Surrogate-model predictions

{"compound": "HfO2", "space_group": "Pca21", "system": "1NN complex of C occupying one Hf site with Si at a site normally held by Hf", "method": "ML-estimated HSE06", "remark": "shallow levels aren't counted", "CBM-referenced depth of ε(+1/0) [eV]": 4.95}